Approximate values from a learned model.

With ML-DFT (r2SCAN), we obtain for a La₂InSe(111) slab (space group Fm3̄m) a work function of 3.23 eV. Calculations on a PbBiNpO₆(100) slab (space group P4₂nm) with ML-r2SCAN+rVV10 yield an ionisation energy of 5.75 eV. With ML-DFT (r2SCAN), we obtain for Li₂AgF₄ (space group P2₁/c) an estimated energy gap of 1.19 eV. With ML-r2SCAN+rVV10, we obtain for non-crystalline Al₀.₇₂Hf₀.₂₈O₀.₇₂N₀.₆₁ (remark: a learned potential made the glass) a formation energy per atom (E_form) of -2.43 eV per atom. Calculations on diffusion of interstitial hafnium in Cs₂HfSeS₂ (space group P3̄) (ion charge: 2, path: the easiest) with ML-HSE06 on a learned potential's paths yield an E_mig of 1.24 eV. Calculations on non-crystalline ZrO₂-Al₂O₃-La₂O₃ (molar ratio 67.5:27.8:4.6) with ML-r2SCAN+rVV10 (remark: a learned potential made the glass) yield a Young's modulus of 137 GPa. With ML-r2SCAN+rVV10, we obtain for non-crystalline Se₅₄Te₃₉Si₇ (remark: a learned potential made the glass) a density of 4.78 g cm⁻³. With ML-r2SCAN+U, we obtain for SrCoSeO6 (space group C2) a hole effective mass m_h* of 6.6 m₀. Calculations on an aluminum dopant on a zinc site (Al_{Zn}) in kesterite copper zinc tin sulfide with ML-DD-RSH-CAM (remark: further charges may be stable) yield a (0/+1) CTL above the VBM of 1.81 eV. Calculations on a ScIr electrode on amorphous Al₂O₃ with ML-DFT (r2SCAN) (remark: a learned potential made the glass) yield a work per unit area to separate the interface without relaxation of 3.14 J m-2. Calculations on an ErNiGe₂(110) slab (space group I4₁/amd) with ML-DFT (r2SCAN) yield a work function of 3.95 eV. Calculations on the Tl (101̄0)/1L WSSe (S side down) contact with ML-r2SCAN+rVV10 yield an energy per unit area to separate the interface into unrelaxed slabs of 0.41 J m-2. With ML-hybrid DFT (HSE06), we obtain for Ag2IF·H2O (space group P21) an estimated energy gap of 2.13 eV. Calculations on Co₂MnSn (100) with a TbZn (100) overlayer with ML-r2SCAN+rVV10 (remark: this method failed a lab check) yield a separation work of 4.25 J m-2. With ML-r2SCAN+rVV10 with HSE06 band edges, we obtain for In (110)/Ag₂BaSnS₄ (100) (remark: this method failed a lab check) a Schottky barrier to the conduction band of 0.76 eV. With ML-r2SCAN+rVV10, we obtain for monolayer PdS2 on Cu(111) an energy per unit area to separate the interface into unrelaxed slabs of 1.29 J m-2. Calculations on a rhodium dopant on a zinc site (Rh_{Zn}) in ordered Hg₀.₂₅Zn₀.₇₅Se (space group Pmn2₁) with ML-hybrid DFT (HSE06) (remark: further charges may be stable) yield a (-1/0) CTL above the VBM of 1.44 eV. Calculations on C₈H₇ClO₂ (space group Pban) with ML-r2SCAN+rVV10 yield an average electron effective mass of 5.3 m₀. With ML-r2SCAN+rVV10, we obtain for Sc₂Ni₂Zn (space group Immm) a shear modulus of elasticity of 41.3 GPa. Calculations on a Th₄Ge₁₅Pd₆N₅(105) slab (space group P4/mmm) with ML-DFT (r2SCAN) yield a γ_surf of 1.00 J m-2. Calculations on Ge vacancy in Cs6YGe7Se18 (space group P21/c) with ML-r2SCAN with HSE06 band edges (remark: further charges may be stable) yield a (0/+1) CTL above the VBM of 0.47 eV. With ML-DFT (r2SCAN), we obtain for a dilute Fe solute in Pd (space group Fm-3m) a solution energy relative to the elemental solute of -0.81 eV. With ML-r2SCAN+rVV10, we obtain for a neutral In vacancy in Ni2In (space group Fd-3m) (In-rich) an E_f of 1.86 eV. Calculations on amorphous Ge34C38H16Ta12 at 1.457 g/cm³ with ML-r2SCAN+rVV10 (remark: a learned potential made the glass) yield a formation energy per atom (E_form) of 0.28 eV per atom. Calculations on non-crystalline TiO₂-Al₂O₃-HfO₂-Y₂O₃ (molar ratio 40.5:19.6:32.9:7) with ML-r2SCAN+rVV10 (remark: a learned potential made the glass) yield a Young's modulus of 138 GPa. With ML-DFT (r2SCAN), we obtain for GaNi₃Ir₄ (space group I4/mmm) a bulk elastic modulus of 273 GPa. With ML-r2SCAN+rVV10, we obtain for Y₂Co₂Se₅ (space group Cm) an isotopically pure average lattice thermal conductivity at 300 K (r2SCAN, BTE) of 1.39 W/(m K). Calculations on monolayer PtS2 on Ta2Se with ML-r2SCAN+rVV10 with HSE06 band edges (remark: this method failed a lab check) yield a Schottky barrier to the conduction band of 0.45 eV. With ML-DFT (r2SCAN), we obtain for the (103) surface of BiNSe (space group I4/mmm) (from the bulk band edges) an ionisation energy of 4.90 eV. With ML-DFT (r2SCAN), we obtain for Ni₃F₂ (space group R3̄c) an E_form of -0.87 eV per atom. With ML-DFT (r2SCAN), we obtain for an Y₂NCl₃(011) slab (space group Ibam) (from the bulk band edges) an ionisation energy of 6.57 eV. Calculations on Sr₃SiO₅ (101) covered by NaCl (100) with ML-r2SCAN+rVV10 with HSE06 band edges yield a valence band offset (NaCl relative to Sr₃SiO₅) of -1.88 eV.